Q: What does ML-HSE06 + spin-orbit coupling give for an AlPSb (6.25% Sb)/AlGaP (25% Al) heterostructure, strained to Al0.1875Ga0.8125P (001)?
A: The predicted band gap of Al0.25Ga0.75P is 2.24 eV.

Task: estimate the ML-r2SCAN+rVV10 and r2SCAN result for SrGe3S4 (Pm).
Answer: m*_pol (electron) 0.41 m_e

Task: estimate the ML-DFT (r2SCAN) result for La2In8Co3NiPd4 (Amm2).
Answer: imaginary part of the interband dielectric function at 1.5 eV 25.6

Q: What does ML-r2SCAN+U give for GaH2P3O10 (P2_1/c)?
A: The universal anisotropy is 0.99.

Q: What does ML-r2SCAN+rVV10 give for La2Al2S (P6_3/mmc)?
A: The imaginary part of the dielectric constant at a wavelength of 633 nm is 15.0.

Q: What does ML-r2SCAN+rVV10 shifted to the HSE06 gap give for BaTeSe3 (Pnma)?
A: The long-wavelength Δn is 0.222.

Task: estimate the ML-DFT (r2SCAN) result for ScTiCu4Ga2 (I4_1/amd).
Answer: interband ε2 averaged over 800–2500 nm 22.3

Q: What does ML-r2SCAN+rVV10 and r2SCAN give for KLaSiS4 (P2_1)?
A: The elastic modulus c12 is 12 GPa.

Q: What does ML-r2SCAN+rVV10 with HSE06 band edges give for a film of FePt(100) (P4/mmm) on GaSe(0001) (P-6m2) (remark: this method failed a lab check)?
A: The p-SBH is 1.07 eV.

Q: What does ML-DFT (r2SCAN) give for YHO (F-43m)?
A: The maximum thin-film energy harvesting figure of merit is 0.37 GPa.

Q: What does ML-DFT (r2SCAN) give for La5Sc5Sn6 (Amm2)?
A: The cell volume per atom is 28.5 Å³/atom.

Task: estimate the ML-r2SCAN+rVV10 result for MnSiS4 (C2/m).
Answer: vibrational zero-point energy 50.9 meV/atom

Q: What does ML-r2SCAN+rVV10 with HSE06 band edges give for Fm-3m Na2Te(111) on I-42d AgGaSe2(103)?
A: The conduction-band offset (Na2Te minus AgGaSe2) is 1.25 eV.

Task: estimate the ML-DFT (r2SCAN) result for Pr11Au4In9 (Cmmm).
Answer: heat of formation with spin-orbit effects included -0.75 eV/atom

Task: estimate the ML-r2SCAN+rVV10 shifted to the HSE06 gap result for C15H16O3S (P-1).
Answer: predicted onset energy in excess of the band gap Eg 0.048 eV

Task: estimate the ML-DFT (r2SCAN) result for BaPbPt2O6 (R3).
Answer: cohesive energy 4.54 eV/atom

Task: estimate the ML-r2SCAN shifted to the HSE06 gap + spin-orbit coupling result for K6Mo2O9 (P-3m1).
Answer: n at 589 nm 1.74

Task: estimate the ML-DFT (r2SCAN) result for Mn2Al4Zn3 (P-3m1).
Answer: small-sphere absorption in water over the 700–1350 nm range 4.19 μm²/μm³

Q: What does ML-r2SCAN+U give for V3Cr2Br3Cl6F4 (C2)?
A: The energy of the lowest non-ferromagnetic order relative to the ferromagnetic state is -4 meV per magnetic atom.

Task: estimate the ML-DFT (r2SCAN) result for Ca2Y2HfCS2N2 (R3m).
Answer: magnetic moment per atom 0.000 Bohr magnetons per atom

Task: estimate the ML-DFT (r2SCAN) result for the (110) surface of MgCl2 (Pbcn).
Answer: energy of occupied surface states above the valence band maximum 0.56 eV

Q: What does ML-DFT (r2SCAN) give for Sr4GeB6Pd3Au8 (P2/m)?
A: The cell volume per atom is 17.6 Å³/atom.

Q: What does ML-r2SCAN+rVV10 give for CaZrO3(100) (Pnma) on a KLaO2(10-14) (R-3m) substrate?
A: The shortest nearest-neighbor distance across the interface is 2.25 Å.

Task: estimate the ML-r2SCAN+rVV10 result for the neutral sulfur vacancy in LiSc4AlS8 (F-43m).
Answer: change in net spin moment caused by a single vacancy 0.005 Bohr magnetons

Task: estimate the ML-DFT (r2SCAN) result for Sr2TiGa3Al4 (P-4m2).
Answer: imaginary part of the dielectric constant at a wavelength of 633 nm 25.4

Q: What does ML-r2SCAN+rVV10 give for glassy 82.1SiO2-12.6GeO2-5.3Y2O3 (mol%) (remark: a learned potential made the glass)?
A: The avg. bond length is 1.722 Å.

Task: estimate the ML-DFT (r2SCAN) result for Ca2Cu3GaGe4 (P-4m2).
Answer: imaginary part of the interband dielectric function at 2 eV 16.1

Task: estimate the ML-DFT (r2SCAN) result for Sr3CaF8 (I4/mmm) (at 300 K).
Answer: cutoff frequency for 90% of the phonon heat transport 184 cm-1

Task: estimate the ML-DFT (r2SCAN) result for Ba(TlF4)2 (P3_112).
Answer: average LO phonon energy 35.9 meV

Q: What does ML-r2SCAN+U and HSE06 give for LiFe(NbO4)(OH) (P-1)?
A: The optical reflectivity at photon energies below Eg is 0.120.

Task: estimate the ML-r2SCAN shifted to the HSE06 gap result for CdSiSe2S (C222_1).
Answer: direct absorption onset at α = 10 μm⁻¹ 3.92 eV

Q: What does ML-DFT (r2SCAN) give for Hf2Co12Pd7 (P-6)?
A: The maximum integrated spin magnetization within an atomic sphere is 2.11 Bohr magnetons.